Estimated by a model fitted to DFT

[estimated r2SCAN+rVV10] P-3m1 PtSe2(0001) on P63/mmc Nd(0001): work of separation = 2.42 J/m²
[estimated r2SCAN+rVV10] Tc(0001)/YN(100) interface (remark: this method failed a lab check: work of separation): work of separation = 2.2 J/m²
[estimated r2SCAN+rVV10] Pnma PtSi(101) on Pm-3m CsPbCl3(110) (remark: this method failed a lab check: work of separation): work of separation = 0.66 J/m²
[estimated r2SCAN+rVV10] CoSi₂(110)/Pd₇Se₂(10-1) interface: work of separation = 3.19 J/m²
[estimated r2SCAN+rVV10] P63/mmc AlTi4N3(0001) on R-3m Sr2NI(0001) (remark: this method failed a lab check: work of separation): work of separation = 0.68 J/m²
[estimated r2SCAN+rVV10] Hf₂Ge(101)/Rb₂PtC₂(10-10) interface (remark: this method failed a lab check: work of separation): work of separation = 0.38 J/m²
[estimated r2SCAN+rVV10] Zr₃Al₃C₅(0001)/SnSe₂(0001) interface (remark: this method failed a lab check: work of separation): work of separation = 1.8 J/m²
[estimated r2SCAN+rVV10] Pca21 HfO2(100) on F-43m BeS(110): work of separation = 0.91 J/m²